Machine-learning estimates, not calculations

Calculations on Ti on Mo's site next to W on Mo's site in 2H-MoS2 (space group P63/mmc) with ML-estimated hybrid DFT (HSE06) (remark: shallow levels aren't counted) yield a (0/-) defect level above the top of the valence band of 0.15 eV.

With surrogate hybrid DFT (HSE06), we obtain for lanthanum on the silicon site complexed with boron on the silicon site in hafnon (HfSiO4) a binding energy of the complex for (B_Si–La_Si)^{0} from B_Si^{0} + La_Si^{0} (isolated defects minus complex) of 1.74 eV.

Calculations on Cu migration by the interstitial mechanism in HfO2 (space group Pca21) (polar orthorhombic, charge 0) with ML-estimated hybrid DFT (HSE06) yield a migration barrier of 1.2 eV.

With ML-predicted hybrid DFT (HSE06), we obtain for a lithium interstitial complexed with magnesium on the aluminum site in AlN a binding energy of the complex for (Mg_Al–Li_i)^{0} from Mg_Al^{-} + Li_i^{+} (isolated defects minus complex) of 0.81 eV.

Calculations on zinc on the yttrium site complexed with silicon on the yttrium site in cubic Y2O3 (space group Ia-3) with surrogate hybrid DFT (HSE06) (remark: shallow levels aren't counted) yield a (0/2-) defect level above the top of the valence band of 4.84 eV.

With estimated hybrid DFT (HSE06), we obtain for a lithium interstitial complexed with tellurium on a lattice site in Ge a binding energy of the complex for (Te_Ge–Li_i)^{3+} from Te_Ge^{2+} + Li_i^{+} (isolated defects minus complex) of -0.56 eV.

Calculations on germanium on the indium site complexed with beryllium on the gallium site in monoclinic InGaZnO4 (space group P2/m) (alloy with ordered site occupancy) with ML-hybrid DFT (HSE06) yield a binding energy of the complex for (Be_Ga–Ge_In)^{0} from Be_Ga^{-} + Ge_In^{+} (isolated defects minus complex) of 0.32 eV.

With ML-predicted hybrid DFT (HSE06), we obtain for vacancy-mediated niobium diffusion on the indium sublattice in InP (-1 charge state) a migration barrier of 1.83 eV.

Calculations on Mo on W's site next to Nb on W's site in 2H-WSe2 (space group P63/mmc) with surrogate hybrid DFT (HSE06) yield a binding energy of the complex for (Mo_W–Nb_W)^{-} from Mo_W^{0} + Nb_W^{-} (isolated defects minus complex) of -0.17 eV.

Calculations on a fluorine interstitial complexed with a gallium-on-arsenic antisite defect in GaAs with ML-estimated hybrid DFT (HSE06) yield a binding energy of the complex for (Ga_As–F_i)^{0} from Ga_As^{+} + F_i^{-} (isolated defects minus complex) of 0.99 eV.

With ML-hybrid DFT (HSE06), we obtain for a gallium monovacancy complexed with lutetium on the gallium site in GaN (remark: shallow levels aren't counted) a (2-/3-) defect level above the top of the valence band of 2.21 eV.

Calculations on tin on the indium site complexed with sodium on the indium site in bixbyite In2O3 (space group Ia-3) with estimated hybrid DFT (HSE06) yield a binding energy of the complex for (Na_In–Sn_In)^{0} from Na_In^{-} + Sn_In^{+} (isolated defects minus complex) of 0.61 eV.

With estimated hybrid DFT (HSE06), we obtain for a manganese interstitial complexed with boron on the carbon site in 4H-SiC (remark: shallow levels aren't counted) a (2+/+) defect level above the top of the valence band of 0.91 eV.

With ML-estimated hybrid DFT (HSE06), we obtain for a native zinc interstitial complexed with an oxygen monovacancy in ZnO a binding energy of the complex for p-type limit, EF = Ev (isolated defects minus complex) of -1.57 eV.

Calculations on tin on the silicon site complexed with potassium on the germanium site in zinc-blende Si0.5Ge0.5 (alloy with ordered site occupancy) with surrogate hybrid DFT (HSE06) yield a binding energy of the complex for (K_Ge–Sn_Si)^{2-} from K_Ge^{2-} + Sn_Si^{0} (isolated defects minus complex) of 0.31 eV.

With surrogate hybrid DFT (HSE06), we obtain for a zinc monovacancy complexed with carbon on the sulfur site in zinc-blende ZnS (remark: shallow levels aren't counted) a (2-/3-) defect level above the top of the valence band of 2.59 eV.

Calculations on C on Ti's site next to N on O's site in anatase TiO2 (space group I41/amd) with ML-hybrid DFT (HSE06) (remark: shallow levels aren't counted) yield a (3+/2+) defect level above the top of the valence band of 2.4 eV.

With ML-estimated hybrid DFT (HSE06), we obtain for a vacancy of Sn next to interstitial Be in α-SnO (space group P4/nmm) a binding energy of the complex for neutral defects (isolated defects minus complex) of 3.75 eV.

With estimated hybrid DFT (HSE06), we obtain for lithium on the boron site complexed with fluorine on the nitrogen site in cubic BN a binding energy of the complex for (F_N–Li_B)^{0} from F_N^{2+} + Li_B^{2-} (isolated defects minus complex) of 4.53 eV.

Calculations on Mg on Zr's site next to Na on Zr's site in monoclinic ZrO2 (space group P21/c) with ML-hybrid DFT (HSE06) (remark: shallow levels aren't counted) yield a (-/3-) defect level above the top of the valence band of 1.64 eV.

Calculations on Te migration by the interstitial mechanism in Ga2O3 (space group C2/m) (β-phase, charge 0) with estimated DFT (r2SCAN) yield a migration barrier of 0.42 eV.

With ML-estimated hybrid DFT (HSE06), we obtain for C on O's site next to In on Zr's site in HfZrO4 (space group Pc) (an ordered alloy) a binding energy of the complex for (C_O–In_Zr)^{5+} from C_O^{6+} + In_Zr^{-} (isolated defects minus complex) of 1.61 eV.

With ML-predicted hybrid DFT (HSE06), we obtain for a carbon interstitial complexed with hafnium on a lattice site in Si a binding energy of the complex for (Hf_Si–C_i)^{-} from Hf_Si^{0} + C_i^{-} (isolated defects minus complex) of 0.73 eV.

Calculations on a vanadium interstitial complexed with tellurium on a lattice site in diamond (C) with ML-hybrid DFT (HSE06) (remark: shallow levels aren't counted) yield a (2+/+) defect level above the top of the valence band of 1.65 eV.